TlAlSe2 (I-42d), Se on Al's site, in the growth that favours it most; ML-r²SCAN with HSE06 band edges (remark: further charges may be stable); E_form (E_F at midgap) 1.43 eV